Machine-learning estimates, not calculations

| formula | symmetry | case | theory | remark | result |
|---|---|---|---|---|---|
| diamond-cubic Ge | Fd-3m | extra, interstitial Li atom beside a P atom occupying a Ge site | ML-estimated HSE06 | shallow levels aren't counted | energy of the +2/0 transition above the valence band top 0.55 eV |
| 3C-SiC | F-43m | complex of Al occupying one C site and a single B atom replacing Si at nearest-neighbour separation | surrogate HSE06 | shallow levels aren't counted | E(0/-1) − E_VBM 1.58 eV |